# Learned estimates of DFT results for materials that may not exist

| compound | space group | functional | result |
|---|---|---|---|
| δ1-lithium zinc orthophosphate | - | ML-r²SCAN | electron mass (along c) 0.53 m_e |
| HfMg₂AlPtRh₉ | P4/mmm | ML-r²SCAN | wavelength (dip in reflectance) 471 nm |
| Ce₃Ta₂N₆ | I4/mmm | ML-r²SCAN | cohesive energy 6.81 eV/atom |
| Cs2AuV3S6 | P-62m | ML-r²SCAN | elastic constant (C44) 15.7 GPa |